Estimated by a model fitted to DFT

MnAs(101̄0) [P6₃/mmc]/PtCoO₂(011̄2) [R3̄m] | estimated r2SCAN+rVV10 | work of separation: 1.53 J/m²
Sc(0001) deposited on B-terminated TaB₂(0001) | estimated r2SCAN+rVV10 (remark: this method has passed no lab check, and failed one on pairs that react) | work of separation: 5.28 J/m²
ErMg(110) [Pm3̄m]/MgH₂(110) [P4₂/mnm] | estimated r2SCAN+rVV10 (remark: this method failed a lab check: work of separation) | work of separation: 1.45 J/m²
MoSi₂(001) [I4/mmm]/KCl(100) [Fm3̄m] | estimated r2SCAN+rVV10 (remark: this method failed a lab check: work of separation) | work of separation: 0.31 J/m²
Im-3m W(110) on P63/mcm Hf5Si3(10-10) | estimated r2SCAN+rVV10 | work of separation: 5.57 J/m²
NaMgF₃(101) [Pnma]/LiBr(100) [Fm3̄m] | estimated r2SCAN+rVV10 | work of separation: 0.68 J/m²
FeNi₃(110) [Pm3̄m]/RhTe(101̄0) [P6₃/mmc] | estimated r2SCAN+rVV10 | work of separation: 2.4 J/m²
LaRh₂(111) [Fd3̄m]/ZrB₂(0001) [P6/mmm] | estimated r2SCAN+rVV10 | work of separation: 4.61 J/m²